ML estimates for possibly hypothetical materials (not calculations):

rhombohedral YNaO<sub>2</sub> in R-3m by ML-r2SCANh (remark: without LO-TO splitting) → top optical phonon 511 cm⁻¹